Estimates, from a fitted model

# ML-estimated Debye temperature [K]; ML-estimated bulk modulus [GPa]; ML-estimated thermal conductivity λ [W/(m K)]
Nb5S8: 351, 105, 3.89
Cu₂Hf₂Pb: 240, 118, 13.3
Mn3CdO: 343, 100, 6.6
Cr₀.₉₈Fe₀.₀₂: 613, 155, 30.1
B₂Fe₃Sm: 473, 167, 12.1
Fe₀.₉Pd₀.₁: 398, 153, 45.1
RhAlS: 387, 138, 8.0
Mo₆NNi₆: 476, 305, 8.8